Within ML-r2SCAN, the MoN–N-terminated diamond(111) interface is found to have a specific interfacial energy of 0.18 J/m^2.
the Ti3Ga–GaSb(110) interface was studied in ML-r2SCAN, where its specific interfacial energy equals 0.60 J/m^2.
Within ML-r2SCAN, TiCu on diamond(110) is found to have a specific interfacial energy of 2.37 J/m^2.
the AuSn–In2AsP(110) interface was studied in ML-r2SCAN, where its specific interfacial energy equals 0.55 J/m^2.
the Au–InAs(001) interface was studied in ML-r2SCAN, where its specific interfacial energy equals 0.51 J/m^2.
Within ML-r2SCAN, VNi3 on CdZnTe2(001) is found to have a specific interfacial energy of 1.18 J/m^2.
Within ML-r2SCAN, Ti5Te4 on BAs(001) is found to have a specific interfacial energy of 0.40 J/m^2.
Within ML-r2SCAN, the Hf–CdS(0001) interface is found to have a specific interfacial energy of -1.34 J/m^2.
the Y3Si5–GaN(000-1) interface was studied in ML-r2SCAN, where its specific interfacial energy equals 0.26 J/m^2.
CoSn2 on AlGaAs2(110) was studied in ML-r2SCAN, where its specific interfacial energy equals 0.79 J/m^2.
Within ML-r2SCAN, the Gd3Si5–GaN(10-10) interface is found to have a specific interfacial energy of 0.49 J/m^2.
Within ML-r2SCAN, the Pd3B–ZnSe(001) interface is found to have a specific interfacial energy of 0.92 J/m^2.
Within ML-r2SCAN, the CoSi2–GaP(110) interface is found to have a specific interfacial energy of 1.42 J/m^2.
the GdSi–InAlAs2(001) interface was studied in ML-r2SCAN, where its specific interfacial energy equals -0.36 J/m^2.
Within ML-r2SCAN, the Ir–BAs(001) interface is found to have a specific interfacial energy of 1.10 J/m^2.
the ScZn12–Si(001) interface was studied in ML-r2SCAN, where its specific interfacial energy equals 0.94 J/m^2.
Ti5Sn3 on SiGe(001) was studied in ML-r2SCAN, where its specific interfacial energy equals 0.11 J/m^2.
Zr3Cu4Si2 on CdZnTe2(001) was studied in ML-r2SCAN, where its specific interfacial energy equals 0.46 J/m^2.
Within ML-r2SCAN, the FePt–diamond(001) interface is found to have a specific interfacial energy of 4.48 J/m^2.
the LaSn3–6H-SiC(000-1) interface was studied in ML-r2SCAN, where its specific interfacial energy equals 1.47 J/m^2.
the W2B–InAlAs2(110) interface was studied in ML-r2SCAN, where its specific interfacial energy equals 2.07 J/m^2.
Within ML-r2SCAN, Y3Si5 on GaN(10-10) is found to have a specific interfacial energy of 0.33 J/m^2.
Within ML-r2SCAN, the ScPd–ZnTe(001) interface is found to have a specific interfacial energy of 0.07 J/m^2.
the Fe–ZnSe(110) interface was studied in ML-r2SCAN, where its specific interfacial energy equals 3.56 J/m^2.